Estimates, from a fitted model

ML-estimated total thermal conductivity [W/(m K)]:
LiY0.23Sc0.77F4 | 4.2
NbFePb | 7.2
BaIn4Se7 | 0.56
Ga2NiTe4 | 2.4
La3NiGaO7 | 2.1
Cu3P7Sn | 3.3
BaAg2SiS4 (No. 23) | 0.56
Cd0.88Mn0.12Te | 1.7